Learned estimates of DFT results for real and hypothetical materials (not simulated directly):

Ag5 Ga2 Zn4 in #12 by ML-DFT (r2SCAN) => optical dielectric constant (real part, 633 nm) -22.0